Surrogate-model predictions

Formula	Space group	Case	Method	Result
cubic BN	-	Mg_B-P_N complex	ML-estimated HSE	complex binding energy (Mg_B (q = +1) + P_N (q = +2) → (Mg_B-P_N) (q = +3), > 0 is attractive) 3.37 eV
bixbyite In2O3	Ia-3	Zn on In's site next to interstitial Ni	estimated HSE	complex binding energy (neutral pair from neutral constituents, > 0 is attractive) 2.67 eV